Machine-learning estimates, not calculations

| crystal | space group | case | functional | result |
|---|---|---|---|---|
| monoclinic HfO2 | P21/c, No. 14 | (La_{Hf} + In_{Hf}) complex | ML-HSE06 | binding energy (positive if they attract) (between neutral defects) 1.25 eV |
| wurtzite GaN | P63mc | Al on Ga's site next to Cl on N's site | estimated HSE06 | binding energy (positive if they attract) (Al_Ga(0) + Cl_N(+2) → Al_Ga–Cl_N(+2)) 0 eV |